Machine-learning estimates, not calculations

[estimated r²SCAN+rVV10] Os(0001) bonded to orthorhombic perovskite-type LaGaO₃(010) (remark: this method failed a lab check: a work of adhesion's change between two substrates): work of interfacial separation per unit area = 2.44 J m-2
[estimated r²SCAN+rVV10] film of cubic CaS(100) on rhombohedral AgScO₂(0001): interface separation energy = 1.27 J m-2
[estimated r²SCAN+rVV10] P63/mmc V2GaC(10-10) on Fm-3m PtIn2(110): interface separation energy = 1.59 J m-2
[estimated r²SCAN+rVV10] film of orthorhombic ZrSi(001) on hexagonal BaAg₅(0001): interface separation energy = 2 J m-2